Q: What does ML-DFT (r2SCAN) give for Ga₂In₂Mg₃ (Immm)?
A: The estimated band gap E_g is 0.00 eV.

Q: What does an ML model of a learned potential give for melt-quenched amorphous AsTe (atomic ratio As:Te = 43:57)?
A: The density is 5.42 g/cm³.

Task: estimate the ML-DFT (r2SCAN) result for Fe3Ti on amorphous Al2O3 (remark: a learned potential made the glass; this method failed a lab check).
Answer: effective metal work function 4.04 eV

Q: What does ML-DFT (r2SCAN) give for Er₂Ba₃O₅At₂ (P2₁)?
A: The bulk modulus B_0 is 49.6 GPa.

Task: estimate the ML-DFT (r2SCAN) result for Ru₂SrGe₂ (001) (P4̄m2).
Answer: electron work function 1.84 eV

Q: What does ML-r2SCAN with HSE06's shift give for melt-quenched amorphous LaAsSe (atomic ratio La:As:Se = 19:29:52) (remark: a learned potential made the glass; this method failed a lab check)?
A: The estimated E_g (Tauc) is 1.72 eV.

Task: estimate the ML-r2SCAN+U result for Fe₄GaHoBa₄F₂₂ (P1̄).
Answer: shear modulus μ 24.9 GPa

Q: What does ML-r2SCAN+rVV10 give for melt-quenched amorphous Si–Mg–B–O–N (28.3 at.% Si, 12.2 at.% Mg, 3 at.% B, 22.6 at.% O and 33.9 at.% N) (remark: a learned potential made the glass)?
A: The formation energy relative to the pure elements is -1.79 eV/atom.

Q: What does ML-DFT (r2SCAN) give for a-HfCoWB (atomic ratio Hf:Co:W:B = 52:22:4:22) (remark: a learned potential made the glass)?
A: The density is 12.63 g/cm³.

Q: What does ML-DFT (r2SCAN) give for Au₂Y₆C (512̄) (Cm)?
A: The electron work function is 3.15 eV.

Q: What does ML-DFT (r2SCAN) give for Pt₃Ni₁₂Nb (P4/mmm)?
A: The shear modulus μ is 94 GPa.

Task: estimate the ML-r2SCAN+rVV10 result for Rb₂TeSeS (P2₁/c).
Answer: CBM effective mass 0.52 m0

Q: What does ML-DFT (r2SCAN) give for RhCdV₃Al₉Mn₆Dy₄ (Cm)?
A: The bulk modulus B_0 is 84 GPa.

Q: What does ML-r2SCAN with HSE06 band edges give for the interface between ScSb and Ge(110) (remark: this method failed a lab check)?
A: The n-SBH is 0.49 eV.

Task: estimate the ML-hybrid DFT (HSE06) result for Bi2Ce2O6Se (I4/mmm).
Answer: ΔH_f -2.30 eV/atom

Q: What does ML-DFT (r2SCAN) give for Ir₃Th₄N₂ (311) (C2/m)?
A: The E_surf is 1.09 J/m2.

Q: What does ML-r2SCAN+rVV10 give for melt-quenched amorphous La₂₅.₁Si₉.₄Hf₃O₆₂.₅ (remark: a learned potential made the glass)?
A: The density is 5.79 g/cm³.

Q: What does ML-DFT (r2SCAN) give for largely disordered W3Zr on amorphous HfO2 (remark: a learned potential made the glass; this method failed a lab check)?
A: The effective metal work function is 3.71 eV.

Q: What does ML-DFT (r2SCAN) give for AgTeO₄ (Pca2₁) (at T = 300 K)?
A: The isotopically pure lattice thermal conductivity is 9.6 W/m·K.

Task: estimate the ML-DFT (r2SCAN) result for Al₅Ac₃O₁₂ (Ia3̄d).
Answer: CBM effective mass 0.57 m0

Q: What does an ML model of a dielectric-dependent hybrid+SOC give for β-AlGaO₃/β-Ga₁.₇₅In₀.₂₅O₃ on β-AlGaO₃(001) (remark: this method failed a lab check)?
A: The valence-band edge of the first layer above that of the second layer is -0.19 eV.

Task: estimate the ML-DFT (r2SCAN) result for WMoN (P4/nmm).
Answer: shear modulus μ 163 GPa

Q: What does ML-r2SCAN+rVV10 give for melt-quenched amorphous TiGeSe (atomic ratio Ti:Ge:Se = 34:25:41) (remark: a learned potential made the glass)?
A: The density is 4.82 g/cm³.

Task: estimate the ML-r2SCAN+rVV10 result for CuSrS₂ (011) (Cmcm).
Answer: E_surf 0.59 J/m2